Approximate values: calculated results with some random noise added.

Approximate r2SCAN puts the three-dimensional migration energy for Si migration by the interstitial mechanism in ZnSe (F-43m, zinc-blende, charge 0) at about 1.04 eV.
The table lists the approximate r2SCAN relative energy E_rel at the gallium site in the 4th atomic plane of GaAs (main interface site as reference) for Sc replacing Al or Ga at the interface of AlAs grown on GaAs(001) (at a coverage of 1.56 × 10¹⁴ atoms cm⁻²) as about 0.10 eV.
As for the MnTiO₃(011̄2)/AlInN₂(100) [wurtzite (11-20)] heterojunction, the conduction band offset Ec(MnTiO₃) − Ec(AlInN₂) with approximate r2SCAN+rVV10 with HSE06 band edges comes out at about 0.92 eV.
Our approximate r2SCAN estimate of the three-dimensional migration energy for H interstitial migration in ZrO₂ (P4₂/nmc, No. 137, tetragonal, -1 charge state) is 1.27 eV.
The table lists the approximate HSE06 + spin-orbit coupling valence band offset Ev(ZnO) − Ev(Mg₀.₃₁₂₅Zn₀.₆₈₇₅O) for a ZnO/Mg₀.₃₁₂₅Zn₀.₆₈₇₅O heterostructure, strained to GaN (101̄0) (remark: this method failed a lab check: barrier for holes) as 0.1 eV.
For a system consisting of the Cu Σ13(510) GB (structure 2) with S substituted for Cu at the tight site, the approximate r2SCAN grain boundary segregation energy per defect is -1.6 eV.
In the case of Sb on Ge's site next to a vacancy of Ge in rutile GeO2 (P42/mnm) (remark: the host may rearrange around Sb_Ge–v_Ge(0)), the charge-state transition level (0/2-) referenced to the VBM from approximate r2SCAN is -0.15 eV.
Approximate r2SCAN | the Ge/Si(110) heterostructure with an interfacial Ge or Si atom replaced by Sn (at a coverage of 0.8 × 10¹⁴ atoms cm⁻²) | interfacial segregation energy (Si bulk reference) | 0.0 eV
With approximate r2SCAN, the activation energy for diffusion (Ea) for V_Cu-mediated Ta_Cu diffusion in Cu (Fm3̄m, No. 225, fcc) is about 2.1 eV.
Within approximate PBE0, the charge-state transition level (+/0) referenced to the VBM for the Ti_Hf-Si_Hf complex in polar orthorhombic HfO₂ (Pca2₁, No. 29) comes to 1.68 eV.
The predicted ΦBn shift for the As-on-Si defect in atomic layer 2 (site 1, next to 4 Si atoms) of the Si/amorphous Ni₀.₅₀Si₀.₅₀ junction, sample 3, using approximate r2SCAN (VASP, relaxed, k points: 4), is -0.65 eV.
The approximate HSE06 result for the energy of segregation to the interface from within GaP of the GaP/Si(001) interface containing O interstitials (at a coverage of 1.69 × 10¹⁴ atoms cm⁻²) is about -1.60 eV.
In the approximate HSE06 description of Ga on Si's site next to Mg on Si's site in 4H-SiC (P63mc), the binding energy (Fermi level at the conduction band minimum, positive = bound) is -1.0 eV.
Approximate r2SCAN relative energy of the most stable configuration found at 3.08 Å separation (q = +2, closest pair set to zero) for the O_N-Ge_Al complex in w-AlN: about -0.7 eV.
Note on the Hᵢ-Ag_Si complex in Si-I: binding energy (Fermi level at the conduction band minimum, positive = bound) with approximate HSE06 is about 1.2 eV.
System: the Ta_Zr-Sc_Zr complex in m-ZrO₂; functional: approximate PBE0; binding energy ((Sc_Zr-Ta_Zr)[-] from Sc_Zr[-] + Ta_Zr[0], positive = bound): 0.3 eV.
Evaluating the binding energy ((Zr_In-V_O)[3+] from Zr_In[+] + V_O[2+], positive = bound) for the V_O-Zr_In complex in bixbyite In₂O₃ (Ia3̄, No. 206) with approximate PBE0 gives -1.29 eV.
